Estimates from a network trained on simulations for possibly hypothetical materials:

We ran ML-r2SCAN with HSE06 band edges on Nd on Mg's site in MgTiO3 [R3c] (remark: further charges may be stable; 4f levels left out) and found that its (+1/0) level relative to the valence band maximum is 4.37 eV.
When Hf2P4WO17 [I-42d] is calculated with ML-DFT-r2SCAN, the shear modulus is 55 GPa.
We ran ML-r2SCAN+rVV10 on the (110) surface of Cu6GeWS8 [F-43m] and found that its IP is 5.06 eV.
When orthorhombic ThSnTe4 [Cmc21, No. 36] is calculated with ML-r2SCAN+rVV10, the predicted VBM–CBM gap is 0.68 eV.
We ran ML-DFT-r2SCAN on orthorhombic Hf12CdIn36Pd12Au3 [Fmmm, No. 69] and found that its plasma frequency is 2.62 eV.
We ran ML-r2SCAN+U on a neutral O vacancy in CuNiAg3PtO6 [Pmm2] (O-rich) and found that its formation energy is 1.42 eV.
When monoclinic GeFe3S6 [Cm, No. 8] is calculated with ML-DFT-r2SCAN (remark: without LO-TO splitting), the top zone-centre optical mode is 399 cm-1.
When triclinic Ca(HSO4)2 [P-1, No. 2] is calculated with ML-PBE0, the electronic contribution to the dielectric constant is 2.24.
We ran ML-r2SCAN+rVV10 on tetragonal CdIn2SiAs4 [I-4, No. 82] and found that its shear modulus is 31.0 GPa.
We ran ML-r2SCAN+rVV10 with HSE06 band edges on the Fm-3m YH2(111)/P63mc GaN(0001)A interface (remark: this method failed a lab check) and found that its Schottky barrier to the conduction band is 1.02 eV.
We ran ML-r2SCAN+rVV10 on monoclinic FeGe3Te8F48 [C2/m, No. 12] and found that its predicted VBM–CBM gap is 1.72 eV.
We ran ML-DFT-r2SCAN on orthorhombic Cu3AlO6 [Pmmn, No. 59] (at 300 kelvin) and found that its lattice thermal conductivity without isotope scattering is 21.2 W/(m·K).
When tetragonal ScRu2IrC [P4/mmm, No. 123] is calculated with ML-DFT-r2SCAN, the plasma frequency is 4.39 eV.
When c-BN(001) covered by PdSn3 is calculated with ML-r2SCAN with HSE06 band edges (remark: this method failed a lab check), the Schottky barrier to the conduction band is 3.29 eV.
We ran ML-r2SCAN with HSE06 band edges on YNi on Si(001), with segregated Sc (remark: this method failed a lab check) and found that its Schottky barrier to the conduction band is 0.25 eV.
When hexagonal LaMn2Rh3 [P6/mmm, No. 191] is calculated with ML-DFT-r2SCAN, the ΔE_f is -0.52 eV per atom.
We ran ML-DFT-HSE06 on Sm2NbBiMo4O19 [R3m] and found that its electronic contribution to the dielectric constant is 3.64.
We ran ML-r2SCAN+rVV10 on rhombohedral Sr2Ca2Al15 [R-3m, No. 166] and found that its ΔE_f is -0.21 eV per atom.
We ran ML-DFT-r2SCAN on Nb in hcp Co at 500 K and found that its free energy of grain boundary segregation is -0.49 eV.
When the dilute limit of Cu doping in Bi-II is calculated with ML-r2SCAN+rVV10, the enthalpy of solution from the pure element is 1.14 eV.
When the (31-1) surface of Cd2Sn3O8 [C2/m] is calculated with ML-DFT-r2SCAN, the IP is 6.95 eV.
We ran ML-DFT-r2SCAN on monoclinic Sc2TaNbC4 [P2/m, No. 10] and found that its resistivity ρ at 300 K is 24.3 μΩ cm.
When the SrTi0.25Hf0.75O3–PbSnO3 heterointerface, strained to BaZrO3 (001) is calculated with an ML model of a dielectric-dependent hybrid + spin-orbit coupling (remark: this method failed a lab check), the valence band offset (first layer relative to the second layer) is -0.60 eV.
When Fm-3m ScN(100) on top of I-42d AgAlSe2(101) is calculated with ML-r2SCAN+rVV10 with HSE06 band edges, the valence band offset (film relative to the substrate) is 0.51 eV.